Neural-network predictions for possibly hypothetical materials:

Task: estimate the ML-r2SCAN+rVV10, quasi-harmonic to first order result for PtPd7In3Al12 (space group Amm2).
Answer: direction-averaged linear expansion coefficient αL(300 K) computed with the r2SCAN functional 10.9 10⁻⁶/K

Task: estimate the ML-r2SCAN, quasi-harmonic to first order result for SnVZrLaO8 (space group Cmcm).
Answer: direction-averaged linear expansion coefficient αL(300 K) computed with the r2SCAN functional 4.1 10⁻⁶/K

Q: What does ML-r2SCAN, quasi-harmonic to first order give for CuNiMg (space group Cmcm)?
A: The direction-averaged linear expansion coefficient αL(300 K) computed with the r2SCAN functional is 15.2 10⁻⁶/K.

Task: estimate the ML-r2SCAN meta-GGA result for In8Sr6TeO20 (space group R-3).
Answer: direction-averaged coefficient of linear thermal expansion (CLTE) at room temperature 9.4 10⁻⁶/K

Q: What does ML-r2SCAN, quasi-harmonic to first order give for Pd6CuZn3 (space group I4mm)?
A: The direction-averaged linear expansion coefficient αL(300 K) computed with the r2SCAN functional is 14.0 10⁻⁶/K.

Q: What does ML-r2SCAN+rVV10, quasi-harmonic to first order give for Hf3SnS8 (space group P-4)?
A: The direction-averaged linear expansion coefficient αL(300 K) computed with the r2SCAN functional is 10.1 10⁻⁶/K.

Task: estimate the ML-r2SCAN, quasi-harmonic to first order result for Rh4Ge3 (space group Pnma).
Answer: direction-averaged linear expansion coefficient αL(300 K) computed with the r2SCAN functional 10.3 10⁻⁶/K

Task: estimate the ML-r2SCAN+rVV10, quasi-harmonic to first order result for Ir2La4S (space group C2/m).
Answer: direction-averaged linear expansion coefficient αL(300 K) computed with the r2SCAN functional 10.1 10⁻⁶/K

Task: estimate the ML-r2SCAN, quasi-harmonic to first order result for NiRhAu2 (space group P4/mmm).
Answer: direction-averaged linear expansion coefficient αL(300 K) computed with the r2SCAN functional 13.4 10⁻⁶/K

Q: What does ML-r2SCAN+rVV10, quasi-harmonic to first order give for Pb2Bi2Sr5Se10 (space group P3_1)?
A: The direction-averaged linear expansion coefficient αL(300 K) computed with the r2SCAN functional is 14.2 10⁻⁶/K.

Q: What does ML-r2SCAN, quasi-harmonic to first order give for LiC (space group Pnma)?
A: The direction-averaged linear expansion coefficient αL(300 K) computed with the r2SCAN functional is 29.4 10⁻⁶/K.

Q: What does ML-r2SCAN+rVV10 give for Si15As11 (space group P2/m)?
A: The direction-averaged coefficient of linear thermal expansion (CLTE) at room temperature is 6.6 10⁻⁶/K.